A fitted model's guesses for materials that may not exist (not simulated directly)

Calculations on Zr2GeO6(1 1 4) [P-1, no. 2] (from the bulk band edges) with ML-r²SCAN yield an ionization potential of 7.62 eV.

With ML-HSE06, we obtain for the (01-18) surface of AgAlSe2 [R-3m] (from the bulk band edges) an ionization potential of 6.19 eV.

With ML-r2SCAN+rVV10, we obtain for B10H37C23I2N3(1 7 0) [C2221, no. 20] (from the bulk band edges) an ionization potential of 5.47 eV.

Calculations on the (010) surface of Y2Cu(SeO4)2(TeO3)2 [P-1] (from the bulk band edges) with ML-HSE06 yield an ionization potential of 8.13 eV.

Calculations on the (111) surface of Sr2InTaO6 [Fm-3m] (from the bulk band edges) with ML-HSE06 yield an ionization potential of 5.05 eV.

With ML-r²SCAN, we obtain for the (213) surface of Cs2AgMg2F7 [I4/mmm] (from the bulk band edges) an ionization potential of 5.41 eV.

Calculations on a (0 0 1)-oriented surface of germanium selenide (GeSe) [Cc, no. 9] (from the bulk band edges) with ML-HSE06 yield an ionization potential of 4.96 eV.

Calculations on a (0 1 0)-oriented surface of calcium oxalate (CaC2O4) [P-1, no. 2] (from the bulk band edges) with ML-r²SCAN yield an ionization potential of 7.10 eV.